InAs<sub>1−x</sub>Sb<sub>x</sub> (x = 0.5)/In<sub>0.8125</sub>Ga<sub>0.1875</sub>As<sub>0.75</sub>Sb<sub>0.25</sub> heterojunction on GaSb(001) by ML-HSE06+SOC (remark: this method failed a lab check) → ΔE<sub>v</sub> (InAs<sub>0.5</sub>Sb<sub>0.5</sub> relative to In<sub>0.8125</sub>Ga<sub>0.1875</sub>As<sub>0.75</sub>Sb<sub>0.25</sub>) 0.26 eV
Ni<sub>2</sub>P/β-Ga<sub>2</sub>O<sub>3</sub>(100) metal-semiconductor junction by ML-DFT (r2SCAN) → areal energy density of the interface 1.52 J m⁻²